# Estimates from a network trained on simulations for materials that may not exist (not simulated directly)

Formula, Space group, Theory, E_f [eV atom⁻¹]
Zn8In intermetallic, No. 225, ML-r²SCAN, 0.11
KCr(AsO4)F, No. 33, ML-r2SCAN+U, -2.16
calcium magnesium indium silicide Ca6Mg9In5Si9, No. 8, ML-r²SCAN, -0.34
EuIn intermetallic, No. 12, ML-r²SCAN, -0.57